Machine-learning estimates, not calculations

ML-predicted HSE06 run on monoclinic HfO2, complex of Fe replacing a Hf atom and Sn on the Hf site (remark: shallow levels aren't counted) finished: 0/-1 transition level relative to the CBM (downward) = 4.55 eV
ML-estimated HSE06 run on hafnon (HfSiO4), Be occupying one Hf site directly beside substitutional La on the Si site finished: binding energy (positive if they attract) (between neutral defects) = 2.78 eV
surrogate HSE06 run on 3C-SiC, Al_Si substitution paired with an extra, interstitial Cr atom (remark: shallow levels aren't counted) finished: thermodynamic +2/+1 level above the valence band = 0.78 eV
ML-predicted HSE06 run on Hf0.5Zr0.5O2 in hafnia's polar orthorhombic form, with Hf and Zr in alternate (001) planes, one O atom in place of a host Zr atom and Fe at an interstitial site on neighbouring sites finished: energy lowering upon pairing, O_Zr(-2) + Fe_i(0) → O_Zr–Fe_i(-2) = 2.34 eV
ML-estimated HSE06 run on β-Si3N4, K on Si's site next to Si on N's site finished: energy lowering upon pairing, K_Si(0) + Si_N(+1) → K_Si–Si_N(+1) = 5.47 eV
ML-estimated r2SCAN run on Al2O3 [C2/m], C_int(+2), θ-phase finished: migration barrier = 1.28 eV
estimated HSE06 run on diamond, As on C's site next to interstitial Mn finished: binding energy (attraction positive) for As_C(0) + Mn_i(-1) → As_C–Mn_i(-1) = 2.24 eV
ML-r2SCAN run on TiN, Si_N–V_N complex, rock-salt finished: activation energy for migration = 4 eV
ML-predicted HSE06 run on wurtzite GaN, Sc on Ga's site next to interstitial N finished: binding energy (positive if they attract) (Sc_Ga(0) + N_i(-1) → Sc_Ga–N_i(-1)) = 0.68 eV
ML-predicted r2SCAN run on cuprite Cu2O, interstitial Al atom [+3] finished: kinetic barrier to long-range diffusion = 0.71 eV
ML-estimated HSE06 run on bulk 2H-WSe2, Co_i interstitial next to a Na_i interstitial (remark: shallow levels aren't counted) finished: energy of the +2/+1 transition above the valence band top = 1.01 eV
estimated HSE06 run on α-quartz SiO2, Ca on Si's site next to interstitial F finished: binding energy (positive if they attract) (Ca_Si(+1) + F_i(+1) → Ca_Si–F_i(+2)) = 1.56 eV
estimated HSE run on diamond cubic Si [Fd-3m], interstitial Na next to interstitial vanadium (V, which isn't a vacancy) (remark: shallow levels aren't counted) finished: transition level above valence band (+2/+1) = 0.57 eV
ML-estimated HSE06 run on C-type Y2O3, F_O-Be_i pair (remark: shallow levels aren't counted) finished: ε(+1/-1) referenced to the valence band edge = 5.02 eV
surrogate HSE06 run on c-In2O3, Re_In-F_i complex (remark: shallow levels aren't counted) finished: transition level above valence band (+2/+1) = 2.13 eV
surrogate HSE06 run on β-Ga2O3, Cl on O's site next to La on Ga's site finished: binding energy (positive if they attract) (Fermi level at mid-gap) = 0 eV
estimated HSE06 run on alpha-quartz GeO2 [P3121], nearest-neighbor pair of interstitial fluorine and a titanium atom occupying a germanium site finished: binding energy of the complex formed via Ti_Ge(0) + F_i(-1) → Ti_Ge–F_i(-1) = 0.44 eV
estimated r2SCAN run on ZnO [P63mc], H interstitial [-1], wurtzite finished: migration barrier = 1.04 eV
ML-estimated HSE06 run on bulk 2H-WS2, complex of a Cd atom occupying a W site and Zr on the W site (remark: shallow levels aren't counted) finished: transition level below conduction band (-2/-3) = 0.25 eV
ML-HSE06 run on germanium, one Be atom in an interstitial position and Ga at a site normally held by Ge on neighbouring sites finished: binding energy evaluated at the conduction band's bottom = 0.24 eV
ML-HSE06 run on monoclinic ZrO2 [P21/c], carbon in place of one oxygen atom paired with a potassium atom at an interstitial site (remark: shallow levels aren't counted) finished: CBM-referenced depth of ε(+7/+5) = 2.95 eV
estimated HSE06 run on bulk hexagonal BN, extra Be atom between lattice sites paired with substitutional Fe on the B site at nearest-neighbour distance (remark: shallow levels aren't counted) finished: location of ε(+1/-1) above the valence band edge = 4.38 eV
ML-predicted r2SCAN run on GaAs [F-43m], migration of interstitial iodine, zinc-blende, charge +1 finished: rate-limiting migration barrier = 1.16 eV
ML-predicted r2SCAN run on Sc2O3, vacancy-assisted Cl on O sites (with V_O) [+3], bixbyite finished: migration barrier = 1.76 eV